{"formula": "K6MnS4", "sg": "P63mc, #186", "xc": "ML-r2SCAN+rVV10", "remark": "without LO-TO splitting", "top zone-centre optical mode [cm^-1]": 272}
{"formula": "C3H8ON2", "sg": "P21212, #18", "xc": "ML-r2SCAN meta-GGA", "remark": "without LO-TO splitting", "top zone-centre optical mode [cm^-1]": 3434}
{"formula": "K3La3Y2Sc2S12", "sg": "C2/m, #12", "xc": "ML-r2SCAN meta-GGA", "remark": "without LO-TO splitting", "top zone-centre optical mode [cm^-1]": 325}
{"formula": "Ca3V2Ge3O12", "sg": "P-1, #2", "xc": "ML-r2SCAN+U", "remark": "without LO-TO splitting", "top zone-centre optical mode [cm^-1]": 832}
{"formula": "CuGaAsBeN4", "sg": "Pc", "xc": "ML-r2SCAN+rVV10", "remark": "without LO-TO splitting", "top zone-centre optical mode [cm^-1]": 847}
{"formula": "K3Er2RhS6", "sg": "C2/m, #12", "xc": "ML-r2SCAN meta-GGA", "remark": "without LO-TO splitting", "top zone-centre optical mode [cm^-1]": 300}
{"formula": "Al2SnTe", "sg": "I-42d, #122", "xc": "ML-r2SCAN meta-GGA", "remark": "without LO-TO splitting", "top zone-centre optical mode [cm^-1]": 345}
{"formula": "B2P2O7F2", "sg": "R-3", "xc": "ML-r2SCAN meta-GGA", "remark": "without LO-TO splitting", "top zone-centre optical mode [cm^-1]": 1295}
{"formula": "SrLiMgPbF11", "sg": "P-1, #2", "xc": "ML-r2SCAN meta-GGA", "remark": "without LO-TO splitting", "top zone-centre optical mode [cm^-1]": 598}
{"formula": "Ca2MnIn2WN6", "sg": "R3m, #160", "xc": "ML-r2SCAN+rVV10", "remark": "without LO-TO splitting", "top zone-centre optical mode [cm^-1]": 829}
{"formula": "BaPtGeO6", "sg": "P-31c, #163", "xc": "ML-r2SCAN meta-GGA", "remark": "without LO-TO splitting", "top zone-centre optical mode [cm^-1]": 689}
{"formula": "Li2S·5H2O", "sg": "Cmcm, #63", "xc": "ML-r2SCAN+rVV10", "remark": "without LO-TO splitting", "top zone-centre optical mode [cm^-1]": 3648}